Estimates, from a fitted model

Columns: ML-estimated resistivity [μΩ·cm]; ML-estimated polycrystalline bulk modulus [GPa]; ML-estimated heat of formation [eV/atom]
LaCuBi 113 64 -0.67
GdAsPd 166 98 -1.24
FeSb (iron monoantimonide) 265 84 -0.08
Na6Fe7Bi16 242 36.5 -0.07
YTa3 87 128 0.05
GdSiRh3 113 165 -0.90
ordered Hf1.5Zr0.5O 48.0 183 -1.99
LaCeAlSi3 72 81 -0.73
NbMn2B4 52 234 -0.57
TbHoFe5Hg3Pb7 149 71 -0.12
Sn0.39Ge0.61 40.6 63 0.01
Ta3V5 75 191 -0.10
VGa 40.9 145 -0.30
Ca3Al4Sn13 49.0 49.2 -0.27
Ti2Ga2P3 62 98 -0.84
CeCo9Si2 93 175 -0.33
BaRu2 132 91 0.17
C0.04La1.96LuO2 81 62 -2.50
MgSn 12.6 41.1 -0.20
Sr2Mg3Cu9Sb7 39.3 66 -0.38
Pr2Sn 193 52 -0.73
Na5Cr3N (Pnma) 79 26.1 -0.02
Ba7MnSn3Ge7 192 38.2 -0.64
Ni2GeGa 39.6 151 -0.35